Ba2YBiO6 (#225) by ML-r2SCAN+U -> G 77 GPa